Typical value at room temperature, ML-estimated band gap of Rh2CdSe4: 1.65 eV
Yes — the room-temperature ML-estimated bulk modulus K of W2Gd2O7 is 157 GPa.
Furthermore, Zn3Cs2S4 exhibits an ML-estimated bandgap of 3.98 eV.
The ML-estimated band gap of Hg2NaI5 is usually quoted as 2.56 eV.